Neural-network predictions for possibly hypothetical materials:

[ML-r²SCAN, quasi-harmonic to first order] Mg2SnSi2O7 (Cmcm, no. 63): mean linear thermal expansion at 300 K by r2SCAN = 5.4 10⁻⁶/K
[ML-r²SCAN+rVV10, quasi-harmonic to first order] KInGe2TeS8 (P-1): mean linear thermal expansion at 300 K by r2SCAN = 20.1 10⁻⁶/K
[ML-r²SCAN, quasi-harmonic to first order] Gd3Pt4 (R-3): mean linear thermal expansion at 300 K by r2SCAN = 11.3 10⁻⁶/K
[ML-r²SCAN] ZnCa2SrN (P4/mmm, no. 123): mean linear thermal expansion at 300 K = 15.0 ppm/K